# Values estimated by a neural network

a-Si0.62Sr0.29Ti0.09O1.308N0.268 by ML-HSE (remark: a learned potential made the glass) -> estimated band gap (tail states included) 3.75 eV
Au, isolated Y impurity by ML-r²SCAN -> impurity solution energy relative to its pure element -2.72 eV
W2Ag (I4/mcm), (332) surface by ML-r²SCAN+rVV10 -> electron work function 4.51 eV
NaTl3Be2Cl8 (R3m) by ML-r²SCAN+rVV10 -> hole effective mass mp* 2.34 m_e
Na5SnBi4 (P4/mmm) by ML-r²SCAN+rVV10 -> compression modulus 35.0 GPa
Au5SiSb (P4/mmm), (100) surface by ML-r²SCAN -> *CO adsorption energy ΔE from r2SCAN -0.48 eV
Al4SnO7 (Cmcm) by ML-r²SCAN+U -> hole effective mass mp* 3.5 m_e
Cs2TeBr6(100) [Fm-3m] on top of In2S3(001) [I4_1/amd] by ML-r²SCAN+rVV10 with HSE06 band edges -> hole barrier from Cs2TeBr6 into In2S3 -0.15 eV
InGaP2(110)/PtSn interface by ML-r²SCAN -> interfacial energy per unit area (γ_int) 0.70 J m⁻²
AsTe (Fm-3m), neutral vacant As site, As-rich regime by ML-r²SCAN+rVV10 -> formation energy E_f -0.40 eV
CaAs2O4 (P4_2/mbc) by ML-r²SCAN+U -> hole effective mass mp* 2.65 m_e
Al0.1875Ga0.8125As0.5625Sb0.4375/GaAs0.1875Sb0.8125 heterojunction (substrate: GaP0.3125Sb0.6875(001)) by ML-HSE06 with spin–orbit coupling (remark: this method failed a lab check) -> electron barrier from Al0.1875Ga0.8125As0.5625Sb0.4375 into GaAs0.1875Sb0.8125 0.10 eV
RbPd2P4 (I4/mmm), (101) surface by ML-r²SCAN -> E_surf 0.42 J m⁻²
P-3m1 ZrTe2(0001) on R-3m NaTmS2(10-14), fit 2 by ML-r²SCAN+rVV10 with HSE06 band edges (remark: this method failed a lab check; 4f levels left out) -> n-type SBH 2.39 eV
CoSnIrPt2Au (I4/mmm) by ML-r²SCAN -> compression modulus 198 GPa
Mn2SbSe2 (R-3m) by ML-r²SCAN+rVV10 -> ΔEf -0.54 eV/atom